ML-DD-RSH-CAM predicts that Cl at the O position in HfFeO₃ in P3̄1m (remark: further charges may be stable) has a (1+/0) donor level above the valence band of 3.4 eV.
ML-r2SCAN gives Pd₆Ga₂₁NbLa₂(111) surface in C2/c a work function of 4.0 eV.
ML-r2SCAN gives Pt₃Pd₁₀HgTi₂Na₂(110) surface in Cmmm a work function of 3.8 eV.
ML-r2SCAN gives the (011) surface of SbAs in C2/m a work function of 4.5 eV.
ML-r2SCAN+rVV10 with HSE06 band edges gives monolayer SnSe on Sb(0001) (remark: this method failed a lab check) a Schottky barrier to the conduction band of 0.9 eV.
ML-r2SCAN+rVV10 predicts that amorphous Sb46Ge10La44 (remark: a learned potential made the glass) has an energy of formation of -0.9 eV atom⁻¹.
ML-r2SCAN+rVV10 with HSE06 band edges predicts that N at the O position in WSnO₄ in P2₁/m (remark: further charges may be stable) has a (0/1-) acceptor level above the valence band of 0.6 eV.
ML-r2SCAN+rVV10 predicts that amorphous Sn76Si15In9 oxide (remark: a learned potential made the glass) has an energy of formation of -1.9 eV atom⁻¹.
ML-r2SCAN gives Nb₄SnBa₆O₁₈(0001) surface in R3̄m (from the bulk band edges) an ionisation energy of 5.2 eV.
ML-r2SCAN+rVV10 gives bilayer NbO₂I (remark: this method failed a lab check) a reversible work of separation per unit interface area of 0.27 J/m^2.
ML-r2SCAN+rVV10 with HSE06 band edges predicts that TiN(110)/single-layer GaS (remark: this method failed a lab check) has a Schottky barrier to the conduction band of 0.9 eV.
ML-r2SCAN gives the (0001) surface of Y2ReAl3 in R-3m a work function of 3.0 eV.
ML-r2SCAN+rVV10 gives Mg(0001)/single-layer ZrSe₃ an energy per unit area to separate the interface into unrelaxed slabs of 1.6 J/m^2.
ML-r2SCAN predicts that amorphous Ti–B–N (3 at.% Ti, 5 at.% B and 92 at.% N) (remark: a learned potential made the glass) has a gravimetric density of 3.1 g/cc.
ML-r2SCAN+rVV10 gives a cubic LaPd₃(100)/tetragonal CuInS₂(110) junction (remark: this method failed a lab check) a work of separation (WoS) of 2.0 J/m^2.
ML-r2SCAN+rVV10 gives Bi₂Y₄BSe in P2/m an estimated band-gap energy of 0.0 eV.
ML-r2SCAN gives amorphous P60Zr34Mo6 (remark: a learned potential made the glass) a gravimetric density of 5.2 g/cc.
ML-r2SCAN predicts that amorphous Y59La30Si11 oxide (remark: a learned potential made the glass) has a ΔEf of -3.5 eV atom⁻¹.
ML-r2SCAN+rVV10 with HSE06 band edges predicts that orthorhombic perovskite-type YAlO₃(100) with an In(101) overlayer has a Schottky barrier to the conduction band of 2.9 eV.
ML-r2SCAN gives ZnHfPN in R3̄m an enthalpy of formation of -1.1 eV atom⁻¹.
ML-r2SCAN gives LuOF in R3̄m (remark: without LO-TO splitting) a highest phonon wavenumber at q = 0 (without LO–TO splitting) of 522 cm-1.
ML-r2SCAN with hybrid band edges gives the 4H-SiC–a-Ga₀.₆Y₀.₄O₁.₈B₀.₂ interface (remark: a learned potential made the glass; this method failed a lab check) a conduction-band offset ΔEc (Ga₀.₆Y₀.₄O₁.₈B₀.₂ relative to 4H-SiC) of 0.0 eV.
ML-r2SCAN+rVV10 gives Lu₆GeSe₂S₃ in C2/m a plasma frequency of 4.3 eV.
ML-r2SCAN gives Ir₂NbY in P4/mmm a plasma frequency of 5.1 eV.